Estimates, from a fitted model

# ML-estimated energy gap [eV]; ML-estimated thermal conductivity [W/(m K)]; ML-estimated polycrystalline shear modulus [GPa]
Cs0.8Tl0.2GdZnTe3, 1.91, 0.65, 13
BiSCl0.7I0.3, 1.72, 0.75, 14
BiCs4In3Se7, 1.86, 0.356, 10
Tl0.1Cs1.9TeCl6, 2.78, 0.459, 6.8
Ca4Ga3LiN6, 2.94, 3.49, 70
LiGd3MnAs4, 0.57, 1.76, 39
Cd0.47Ga0.53Sb0.8Te0.2, 0.66, 4.00, 24
Sc0.5Al1.5O3 (R-3c, No. 167), 6.99, 10.6, 130